formula	theory	remark	unrelaxed work of separation [J/m2]
crystalline Ti<sub>3</sub>MoN<sub>4</sub>–a-ZrO<sub>2</sub> interface	ML-r²SCAN	a learned potential made the glass	2.04